NdB0.8Co0.2O3 displays an ML-estimated fundamental band gap of 3.49 eV. LuFe3(AlO3)4 displays an ML-estimated fundamental band gap of 1.18 eV. Li3Yb4Cu7P3O22 displays an ML-estimated fundamental band gap of 3.34 eV. Cs2TeSe4 displays an ML-estimated fundamental band gap of 1.87 eV.